Machine-learning estimates, not calculations

beta-Si3N4 [P63/m], first-neighbour pair formed by As at a site normally held by Si and P on the Si sublattice by ML-predicted HSE06 => pair binding energy (As_Si(-1) + P_Si(-1) → As_Si–P_Si(-2)) 0.46 eV
alpha-Al2O3, interstitial Cu atom paired with Cu at an interstitial site at nearest-neighbour distance by ML-estimated HSE06 => binding energy (positive if they attract) (Cu_i(+1) + Cu_i(+1) → Cu_i–Cu_i(+2)) 0.05 eV
AlN [P63mc], Si migration by the interstitial mechanism, wurtzite, charge -2 by surrogate HSE06 => energy barrier for diffusion (excluding formation) 1.51 eV
SiO2 [P3221], I migration by the vacancy mechanism, α-quartz, on O's site, paired with a vacancy of O, charge +1 by ML-predicted r2SCAN => energy barrier for diffusion (excluding formation) 4.78 eV
bixbyite In2O3 [Ia-3], one As atom in place of a host In atom next to an interstitial Na atom by ML-HSE06 (remark: shallow levels aren't counted) => transition level above valence band (+3/+1) 1.91 eV
silicon, complex of Ca replacing a Si atom and a C interstitial by ML-predicted HSE06 => complex binding energy, Ca_Si(0) + C_i(0) → Ca_Si–C_i(0) 1.74 eV
HfO2 [Pca21], interstitial Co diffusion, polar orthorhombic, charge -1 by ML-estimated r2SCAN => activation energy for migration 1.05 eV
rhombohedral perovskite LaAlO3, substitutional As on the La site and Ca substituting for Al side by side by estimated HSE06 (remark: shallow levels aren't counted) => -3/-5 thermodynamic level (from VBM) 5.11 eV